{"compound": "IrIn31Sb32", "space_group": "Cm", "method": "ML-r2SCAN", "formation energy with spin-orbit coupling [eV/atom]": -0.17}
{"compound": "Sr5La35Si16Sb7P", "space_group": "Cmm2", "method": "ML-r2SCAN", "formation energy with spin-orbit coupling [eV/atom]": -0.88}
{"compound": "MnPt5Ag2", "space_group": "I4/mmm", "method": "ML-r2SCAN", "formation energy with spin-orbit coupling [eV/atom]": -0.23}
{"compound": "La2Pm3TeS12", "space_group": "Pmma", "method": "ML-r2SCAN", "formation energy with spin-orbit coupling [eV/atom]": -1.72}
{"compound": "HfTaAl", "space_group": "I4/mmm", "method": "ML-r2SCAN", "formation energy with spin-orbit coupling [eV/atom]": -0.28}
{"compound": "RbK2BiCl6", "space_group": "R3", "method": "ML-r2SCAN+rVV10", "formation energy with spin-orbit coupling [eV/atom]": -1.84}
{"compound": "TaNb2Ga6Se3", "space_group": "P-4m2", "method": "ML-r2SCAN", "formation energy with spin-orbit coupling [eV/atom]": -0.46}
{"compound": "NiTeS2", "space_group": "Pmmm", "method": "ML-r2SCAN+rVV10", "formation energy with spin-orbit coupling [eV/atom]": -0.17}
{"compound": "YFeCo3F3", "space_group": "I4mm", "method": "ML-r2SCAN+U", "formation energy with spin-orbit coupling [eV/atom]": -1.65}
{"compound": "La8Co3Ru", "space_group": "Cm", "method": "ML-r2SCAN", "formation energy with spin-orbit coupling [eV/atom]": -0.04}
{"compound": "Sr2NiIr4Sb3", "space_group": "P-4m2", "method": "ML-r2SCAN", "formation energy with spin-orbit coupling [eV/atom]": -0.47}
{"compound": "HfPt6Al", "space_group": "P4/mmm", "method": "ML-r2SCAN", "formation energy with spin-orbit coupling [eV/atom]": -0.92}
{"compound": "Zr2Ni3Nb3", "space_group": "Pmmm", "method": "ML-r2SCAN", "formation energy with spin-orbit coupling [eV/atom]": -0.17}
{"compound": "TaNb2Al3In2", "space_group": "C2/m", "method": "ML-r2SCAN", "formation energy with spin-orbit coupling [eV/atom]": -0.23}
{"compound": "SnPtO2", "space_group": "Imma", "method": "ML-r2SCAN", "formation energy with spin-orbit coupling [eV/atom]": -1.00}
{"compound": "Ba2CdSbP", "space_group": "Fm-3m", "method": "ML-r2SCAN+rVV10", "formation energy with spin-orbit coupling [eV/atom]": -1.04}